Properties predicted by machine learning for known or invented materials.

## BiSrI5 [C2/m, monoclinic]
ML-DFT (r2SCAN) results
electronic permittivity by r2SCAN: 4.7

## MgAl2ZrP4 [Cm, monoclinic]
ML-DFT (r2SCAN) results
electronic permittivity by r2SCAN: 10

## Sr2PbS4 [I-42d, tetragonal]
ML-DFT (r2SCAN) results
electronic permittivity by r2SCAN: 6.3

## CaZn4S5 [F222]
ML-r²SCAN and r²SCAN+rVV10 results
electronic permittivity: 5.1

## strontium orthosilicate [Pna21, orthorhombic]
ML-DFT (r2SCAN) results
electronic permittivity by r2SCAN: 3.0

## Cd15Te2SeS12 [I-4m2, tetragonal]
ML-r²SCAN and r²SCAN+rVV10 results
electronic permittivity: 6.0

## Cd(HHfO3)2 [P21/c, monoclinic]
ML-r²SCAN and HSE06 results
electronic permittivity: 3.6

## sodium hexafluoroscandate [P21/c, monoclinic]
ML-DFT (r2SCAN) results
electronic permittivity: 2.0

## Na2TiO7 [C2/c, monoclinic]
ML-hybrid DFT (HSE06) results
electronic permittivity: 2.6

## Ag2Ga2Te3Se [C2]
ML-DFT (r2SCAN) results
electronic permittivity by r2SCAN: 10

## CsMg2CdCl7 [Pm-3m]
ML-DFT (r2SCAN) results
electronic permittivity by r2SCAN: 3.0

## gadolinium orthogallate [P63cm, hexagonal]
ML-HSE06, on the structure from r²SCAN results
electronic permittivity in HSE06: 3.8